A fitted model's guesses for materials that may not exist (not calculations):

Crystal; Symmetry; Method; Result
Sc2S3; Ia-3, no. 206; ML-r²SCAN; average linear thermal expansion coefficient at 300 K 9.1 ×10⁻⁶ K⁻¹
C4H7Cl3O; P4_12_12, no. 92; ML-r²SCAN, quasi-harmonic to first order; αV/3 at 300 K (r2SCAN) 29.7 ×10⁻⁶ K⁻¹
Mg7Al5Pt5; R-3m; ML-r²SCAN, quasi-harmonic to first order; αV/3 at 300 K (r2SCAN) 12.1 ×10⁻⁶ K⁻¹
ScNiSi3; P2_1/c, no. 14; ML-r²SCAN; average linear thermal expansion coefficient at 300 K 9.8 ×10⁻⁶ K⁻¹
IrZn; Pm-3m, no. 221; ML-r²SCAN, quasi-harmonic to first order; αV/3 at 300 K (r2SCAN) 9.8 ×10⁻⁶ K⁻¹
Sc6In3CoNi2; P2_1/m, no. 11; ML-r²SCAN, quasi-harmonic to first order; αV/3 at 300 K (r2SCAN) 12.2 ×10⁻⁶ K⁻¹
FeSi8Ni7; Pm-3m; ML-r²SCAN; average linear thermal expansion coefficient at 300 K 11.9 ×10⁻⁶ K⁻¹
Y2SnZn16; R3m; ML-r²SCAN, quasi-harmonic to first order; αV/3 at 300 K (r2SCAN) 18.8 ×10⁻⁶ K⁻¹
Tm2Sc4Si6O21; C2/m, no. 12; ML-r²SCAN, quasi-harmonic to first order; αV/3 at 300 K (r2SCAN) 2.4 ×10⁻⁶ K⁻¹
Ca2Hf3O8; C2/m, no. 12; ML-r²SCAN, quasi-harmonic to first order; αV/3 at 300 K (r2SCAN) 7.2 ×10⁻⁶ K⁻¹
RaLa2O4; I4_1/a, no. 88; ML-r²SCAN; average linear thermal expansion coefficient at 300 K 9.2 ×10⁻⁶ K⁻¹
ZnCoGeO4; Cmcm; ML-r²SCAN+U; average linear thermal expansion coefficient at 300 K 6.8 ×10⁻⁶ K⁻¹
Sr3Au8Bi; R3m, no. 160; ML-r²SCAN, quasi-harmonic to first order; αV/3 at 300 K (r2SCAN) 18.8 ×10⁻⁶ K⁻¹
ZnHgO2; R-3m, no. 166; ML-r²SCAN, quasi-harmonic to first order; αV/3 at 300 K (r2SCAN) 12.9 ×10⁻⁶ K⁻¹
Sr2Zn(OH)6; P2_1/c, no. 14; ML-r²SCAN, quasi-harmonic to first order; αV/3 at 300 K (r2SCAN) 20.6 ×10⁻⁶ K⁻¹
GaNi12Ir2Pd6; P4/mmm, no. 123; ML-r²SCAN, quasi-harmonic to first order; αV/3 at 300 K (r2SCAN) 11.5 ×10⁻⁶ K⁻¹
Mg5Al3Ni3Ge7; Pm-3m; ML-r²SCAN, quasi-harmonic to first order; αV/3 at 300 K (r2SCAN) 16.0 ×10⁻⁶ K⁻¹
MnTiO3; R-3, no. 148; ML-r²SCAN, quasi-harmonic to first order; αV/3 at 300 K (r2SCAN) 8.5 ×10⁻⁶ K⁻¹
NaCa3GaAs2Te2; P2_1/c, no. 14; ML-r²SCAN+rVV10; average linear thermal expansion coefficient at 300 K 15.6 ×10⁻⁶ K⁻¹
Ti6C2SN3; P1; ML-r²SCAN+rVV10, quasi-harmonic to first order; αV/3 at 300 K (r2SCAN) 6.9 ×10⁻⁶ K⁻¹
Zn2OSe; P-4m2; ML-r²SCAN+rVV10; average linear thermal expansion coefficient at 300 K 6.4 ×10⁻⁶ K⁻¹
Sc3B4; Immm; ML-r²SCAN; average linear thermal expansion coefficient at 300 K 7.2 ×10⁻⁶ K⁻¹
AgCuCdSiSe4; I-4, no. 82; ML-r²SCAN; average linear thermal expansion coefficient at 300 K 7.9 ×10⁻⁶ K⁻¹
Ba4SnN4; P-1, no. 2; ML-r²SCAN, quasi-harmonic to first order; αV/3 at 300 K (r2SCAN) 12.2 ×10⁻⁶ K⁻¹